Machine-learning estimates, not calculations

Calculations on the Ag-S pair (Ag_Si–S_Si) in Si (silicon) with ML-predicted hybrid DFT (HSE06) (remark: shallow levels aren't counted) yield a transition level above valence band (+1/0) of 0.41 eV.

With ML-predicted hybrid DFT (HSE06), we obtain for the Be-Hf pair (Be_Hf–Hf_i) in HfZrO4 (HZO) (No. 7) (modeled as an ordered alloy) (remark: shallow levels aren't counted) a transition level above valence band (+3/+2) of 0.38 eV.